Values estimated by a neural network (not simulated directly)

Calculations on Ra3Y2O5Br2 (space group I4/mmm) with ML-r²SCAN yield an in-plane (ab) electron effective mass of 0.4 m₀.

Calculations on Lu3AlS6 (lutetium aluminum sulfide) (space group I4) with ML-r2SCAN+rVV10 yield an in-plane (ab) electron effective mass of 0.6 m₀.

Calculations on Cr2H10Cl2N2Pt (space group P63) with ML-r2SCAN+rVV10 yield an in-plane (ab) electron effective mass of 4 m₀.

With ML-r²SCAN, we obtain for NH4KCl2 (space group I41/amd) an in-plane (ab) electron effective mass of 0.4 m₀.

With ML-r2SCAN+rVV10, we obtain for ZrHSCl (space group R3m) an in-plane (ab) electron effective mass of 1.7 m₀.

With ML-r2SCAN+rVV10, we obtain for RbSnSb (rubidium tin antimonide) (space group P63mc) an in-plane (ab) electron effective mass of 0.13 m₀.

Calculations on LiSr2CuN2 (lithium strontium copper nitride) (space group P42/mnm) with ML-r²SCAN yield an in-plane (ab) electron effective mass of 0.6 m₀.

Calculations on Rb4Y3PuO8 (rubidium yttrium plutonium oxide) (space group R-3m) with ML-r²SCAN yield an in-plane (ab) electron effective mass of 1.2 m₀.

With ML-r2SCAN+U+rVV10, we obtain for Cs2LiCrH6 (cesium lithium chromium hydride) (space group P-3m1) an in-plane (ab) electron effective mass of 1.7 m₀.

Calculations on K3OCl (space group P63/mmc) with ML-r2SCAN+rVV10 yield an in-plane (ab) electron effective mass of 0.5 m₀.

Calculations on YDyCd2As2O2 (space group P4mm) with ML-r²SCAN yield an in-plane (ab) electron effective mass of 0.28 m₀.

With ML-r2SCAN+U, we obtain for Sr2MnAsO6 (space group I4/m) an in-plane (ab) electron effective mass of 0.8 m₀.

With ML-r²SCAN, we obtain for Ca6Al7O16Cl (space group I-42d) an in-plane (ab) electron effective mass of 0.5 m₀.

Calculations on La2GeAt2 (space group R-3m) with ML-r2SCAN+rVV10 yield an in-plane (ab) electron effective mass of 0.27 m₀.

With ML-r2SCAN+rVV10, we obtain for BiK2F12 (space group P-4m2) an in-plane (ab) electron effective mass of 10 m₀.

With ML-r²SCAN, we obtain for BaSr(SeO3)2 (space group R-3) an in-plane (ab) electron effective mass of 1.7 m₀.

Calculations on Al2NiHfO6 (space group R3) with ML-r2SCAN+U yield an in-plane (ab) electron effective mass of 17 m₀.

Calculations on TiAg8Pt3F24 (titanium silver platinum fluoride) (space group I-4) with ML-r²SCAN yield an in-plane (ab) electron effective mass of 9 m₀.

Calculations on La6MgGe2S14 (space group P3) with ML-r²SCAN yield an in-plane (ab) electron effective mass of 1.6 m₀.

Calculations on FrLiUCl6 (francium lithium uranium chloride) (space group P-31m) with ML-r2SCAN+U yield an in-plane (ab) electron effective mass of 34 m₀.

Calculations on LaCuNb2O7F (space group P4/mmm) with ML-r²SCAN yield an in-plane (ab) electron effective mass of 2.0 m₀.

With ML-r²SCAN, we obtain for Ba2Ag2TeSF2 (space group P4mm) an in-plane (ab) electron effective mass of 0.3 m₀.

With ML-r2SCAN+U, we obtain for Cs2NiO3 (space group R-3m) an in-plane (ab) electron effective mass of 12 m₀.

Calculations on Rb2NaNp3ZnSiO15 (space group R-3m) with ML-r²SCAN yield an in-plane (ab) electron effective mass of 29 m₀.

Calculations on Na2MgGeS4 (space group I-4) with ML-r2SCAN+rVV10 yield an in-plane (ab) electron effective mass of 0.8 m₀.

Calculations on BaPdWO6 (barium palladium tungsten oxide) (space group P312) with ML-r²SCAN yield an in-plane (ab) electron effective mass of 2.8 m₀.

With ML-r2SCAN+rVV10, we obtain for FrYSe2 (francium yttrium selenide) (space group R-3m) an in-plane (ab) electron effective mass of 0.4 m₀.

With ML-r²SCAN, we obtain for Ba4Cr2ZrS9 (space group P321) an in-plane (ab) electron effective mass of 8 m₀.

With ML-r²SCAN, we obtain for RaCaWO6 (space group P312) an in-plane (ab) electron effective mass of 2.4 m₀.

With ML-r2SCAN+rVV10, we obtain for Cs4PbCl6 (cesium lead chloride) (space group R-3c) an in-plane (ab) electron effective mass of 2.5 m₀.

Calculations on KInPaBr6 (potassium indium protactinium bromide) (space group P-31c) with ML-r2SCAN+rVV10 yield an in-plane (ab) electron effective mass of 33 m₀.

Calculations on MnCd(AcO3)2 (space group R-3) with ML-r2SCAN+U yield an in-plane (ab) electron effective mass of 1.1 m₀.